Approximate values from a learned model for possibly hypothetical materials (not simulated directly):

Calculations on Na3LiSb2Rh2 (Pmmm) with ML-DFT (r2SCAN) yield an elastic constant (C44) of 26.2 GPa.
With ML-DFT (r2SCAN), we obtain for Rh2ZrSc (P4/mmm) a Poisson ratio of 0.407.
With ML-DFT (r2SCAN), we obtain for FeInDy3Si3Ge3 (Cmmm) (remark: 4f moments left out) a size of the spin polarisation at Fermi level of 0.0 %.
With ML-hybrid DFT (HSE06), we obtain for C9H8BrVOSe (P21) an estimated least direct gap with spin-orbit coupling of 2.96 eV.